Within ML-r2SCAN+rVV10 with HSE06 band edges, cubic GaP(110) on cubic SrTe(100), lattice match 2 is found to have a conduction band lineup (GaP measured from SrTe) of -0.1 eV.

Within ML-r2SCAN+rVV10 with HSE06 band edges, fluorite CaF<sub>2</sub>(110) on rhombohedral NiCl<sub>2</sub>(0001) is found to have a conduction band lineup (CaF<sub>2</sub> measured from NiCl<sub>2</sub>) of 4.8 eV.

Within ML-r2SCAN+rVV10 with HSE06 band edges, Amm2 BaTiO3(010) on P21/m ZrS3(001) is found to have a conduction band lineup (BaTiO<sub>3</sub> measured from ZrS<sub>3</sub>) of 1.4 eV.

Fm-3m CaS(100) on C2/c Y2SiO5(10-1) was studied in ML-r2SCAN+rVV10 with HSE06 band edges, where its conduction band lineup (CaS measured from Y<sub>2</sub>SiO<sub>5</sub>) equals -1.0 eV.

Within ML-r2SCAN+rVV10 with HSE06 band edges, wurtz-stannite Cu<sub>2</sub>HgSiS<sub>4</sub>(110) on enargite Cu<sub>3</sub>AsS<sub>4</sub>(110) is found to have a conduction band lineup (Cu<sub>2</sub>HgSiS<sub>4</sub> measured from Cu<sub>3</sub>AsS<sub>4</sub>) of 0.5 eV.

Within ML-r2SCAN+rVV10 with HSE06 band edges, cubic RbI(100) on tetragonal BaSrTi<sub>2</sub>O<sub>6</sub>(110) [perovskite (100)] is found to have a conduction band lineup (RbI measured from BaSrTi<sub>2</sub>O<sub>6</sub>) of 2.5 eV.

I-42d AgGaS2(101) on C2/m Ga2O3(100), fit 2 was studied in ML-r2SCAN+rVV10 with HSE06 band edges, where its conduction band lineup (AgGaS<sub>2</sub> measured from Ga<sub>2</sub>O<sub>3</sub>) equals 0.6 eV.

cubic Ca<sub>3</sub>SnO(110) on zinc-blende ZnTe(100) was studied in ML-r2SCAN+rVV10 with HSE06 band edges, where its conduction band lineup (Ca<sub>3</sub>SnO measured from ZnTe) equals -0.1 eV.

monazite NdPO<sub>4</sub>(001) on InSe(0001) (P6<sub>3</sub>/mmc) was studied in ML-r2SCAN+rVV10 with HSE06 band edges (remark: 4f levels left out), where its conduction band lineup (NdPO<sub>4</sub> measured from InSe) equals 3.8 eV.

orthorhombic RbO(001) on hexagonal CdS(10-10) was studied in ML-r2SCAN+rVV10 with HSE06 band edges, where its conduction band lineup (RbO measured from CdS) equals 3.0 eV.

P63mc ZnO(0001)A on C2/m As2Te3(001) was studied in ML-r2SCAN+rVV10 with HSE06 band edges, where its conduction band lineup (ZnO measured from As<sub>2</sub>Te<sub>3</sub>) equals 0.1 eV.

Within ML-r2SCAN+rVV10 with HSE06 band edges, rhombohedral AlF<sub>3</sub>(10-14) on cubic GaSb(100) is found to have a conduction band lineup (AlF<sub>3</sub> measured from GaSb) of 2.2 eV.